(101) Ga₈Ca surface (space group P-1, No. 2) / ML-r²SCAN / work function φ 3.97 eV
a-SiO₂-GeO₂-B₂O₃ (40.9 mol% GeO₂ and 7.5 mol% B₂O₃, balance SiO₂) / ML-r2SCAN+rVV10 (remark: a learned potential made the glass) / energy of formation ΔEf -2.43 eV/atom
Hg0.125Zn0.875S0.3125Se0.6875/In0.625Al0.375As on Ge(110) / ML-HSE06 with spin–orbit coupling (remark: this method failed a lab check) / valence-band edge of the first layer above that of the second layer -1.02 eV
Al₃Sc(111) on top of In₂O₃(0001) (corundum type) / ML-r2SCAN+rVV10 with HSE06 band edges / n-type Schottky barrier -0.72 eV
Sr₁₂P₆O (space group P2₁/m, No. 11) / ML-r2SCAN+rVV10 / bulk modulus B0 35.1 GPa
(100) WYBaKO₆ surface (space group F-43m, No. 216) / ML-r2SCAN+rVV10 / E_vac − E_VBM 4.39 eV
CuRb₃O₃ (space group P-1, No. 2) / ML-r²SCAN / effective mass of a hole (m*h) 10.5 m_e
Ir (iridium) (space group Fm-3m, No. 225), dilute limit of Ni doping / ML-r²SCAN / E_sol relative to the pure solute element 0.22 eV
orthorhombic ScGe₂(021)/cubic BaZrO₃(100) junction / ML-r2SCAN+rVV10 (remark: this method failed a lab check) / work of separation 1.06 J/m^2
a-TiO₂-Bi₂O₃-SiO₂-Nb₂O₅ (20.4 mol% SiO₂, 12.6 mol% Bi₂O₃ and 7.2 mol% Nb₂O₅, balance TiO₂) / ML-r2SCAN with HSE06's shift (remark: a learned potential made the glass; this method failed a lab check) / estimated Tauc bandgap Eg 3.95 eV
cubic Al(111)/orthorhombic Ba₂ZnAs₂(010) Schottky contact / ML-r2SCAN+rVV10 with HSE06 band edges (remark: this method failed a lab check) / n-type Schottky barrier 0.38 eV
β-Tl₂UO₈Te₂, point defect Tl_U / ML-HSE06 (remark: further charges may be stable) / (0/+) defect level above the top of the valence band 0.76 eV
IrCu₃Ca₂Ge₄ (space group P-4m2, No. 115) / ML-r²SCAN / rigidity modulus 34.9 GPa
HgGeO3 (space group P-1), (01-1) surface / ML-r²SCAN / E_ads(H) from r2SCAN -0.61 eV
Ga₅Ag₇La (space group Imm2, No. 44) / ML-r²SCAN / estimated bandgap 0.00 eV
cubic NaBr(110)/tetragonal Sn(110) junction / ML-r2SCAN+rVV10 (remark: this method failed a lab check) / work of separation 0.40 J/m^2